ML-r²SCAN with HSE06 band edges predicts that Ru2B3 on c-BN(110) (remark: this method failed a lab check) has a φ<sub>Bn</sub> of 2.83 eV.